ML estimates for real and hypothetical materials (not simulated directly):

formula, space group, functional, work function [eV]
HfZr₂S(310) slab, "P4₂/n, No. 86", ML-r²SCAN, 3.4